Approximate values from a learned model for known or invented materials:

When Pm-3n V3Sn(111) on R-3m RbYS2(10-14) is calculated with ML-r2SCAN+rVV10 with HSE06 band edges (remark: this method failed a lab check), the electron injection barrier is 0.52 eV. When hexagonal niobium nitride (10-10) on a bismuth stannate (110) substrate is calculated with ML-r2SCAN+rVV10 with HSE06 band edges (remark: this method failed a lab check), the electron injection barrier is 0.93 eV. When Nb6C5(110) on a barium zincate (10-12) substrate, coincidence cell 2 is calculated with ML-r2SCAN+rVV10 with HSE06 band edges (remark: this method failed a lab check), the electron injection barrier is 0.76 eV. When NiMnSb(110) on a cubic cadmium sulfide (110) substrate is calculated with ML-r2SCAN+rVV10 with HSE06 band edges (remark: this method failed a lab check), the electron injection barrier is 0.09 eV. We ran ML-r2SCAN+rVV10 with HSE06 band edges on zirconium dihydride (101) on a Na2PtO2(010) substrate (remark: this method failed a lab check) and found that its electron injection barrier is 1.26 eV. We ran ML-r2SCAN+rVV10 with HSE06 band edges on Nb5Se4(110) on a Fe3Al2Si3(001) substrate (remark: this method failed a lab check) and found that its electron injection barrier is 0.88 eV. We ran ML-r2SCAN+rVV10 with HSE06 band edges on Gd2BiO2(101) on an AlGaN2(010) [wurtzite (10-10)] substrate, coincidence cell 4 (remark: this method failed a lab check; 4f levels left out) and found that its electron injection barrier is 1.76 eV. When Y5Ge3(0001) on a copper gallium sulfide (110) substrate is calculated with ML-r2SCAN+rVV10 with HSE06 band edges (remark: this method failed a lab check), the electron injection barrier is 0.83 eV. We ran ML-r2SCAN+rVV10 with HSE06 band edges on NdCd(110) on a rhombohedral copper aluminum oxide (01-12) substrate (remark: this method failed a lab check; 4f levels left out) and found that its electron injection barrier is 1.10 eV. When ThGe(100) on a BiCuS2(001) substrate is calculated with ML-r2SCAN+rVV10 with HSE06 band edges (remark: this method failed a lab check), the electron injection barrier is 0.07 eV. When Fm-3m Pd(111) on R-3m MgAl2Se4(0001) is calculated with ML-r2SCAN+rVV10 with HSE06 band edges (remark: this method failed a lab check), the electron injection barrier is 0.66 eV. We ran ML-r2SCAN+rVV10 with HSE06 band edges on Fm-3m Pt(100) on R3m MoS2(0001) (remark: this method failed a lab check) and found that its electron injection barrier is 0.78 eV. When MgAg(110) on an aluminum nitride (10-10) substrate is calculated with ML-r2SCAN+rVV10 with HSE06 band edges (remark: this method failed a lab check), the electron injection barrier is 2.94 eV. We ran ML-r2SCAN+rVV10 with HSE06 band edges on Zr9S2(001) on a cadmium diphosphide (100) substrate, coincidence cell 2 (remark: this method failed a lab check) and found that its electron injection barrier is 0.97 eV. When MgAu(111) on a cesium hexafluorogermanate (111) substrate is calculated with ML-r2SCAN+rVV10 with HSE06 band edges (remark: this method failed a lab check), the electron injection barrier is 1.11 eV. We ran ML-r2SCAN+rVV10 with HSE06 band edges on nickel(100) on a Ba2ZnN2(001) substrate (remark: this method failed a lab check) and found that its electron injection barrier is 0.93 eV.